Estimates for ideal, clean interfaces

{"compound": "NaScO2(10-14) (R-3m)/RbLaS2(10-14) (R-3m) stack", "method": "surrogate r2SCAN+rVV10", "work per unit area to separate the interface into two free surfaces [J/m^2]": 0.59}
{"compound": "GeTe(100) (Fm-3m)/Mg2NF(001) (I4_1/amd) stack", "method": "surrogate r2SCAN+rVV10", "work per unit area to separate the interface into two free surfaces [J/m^2]": 1.01}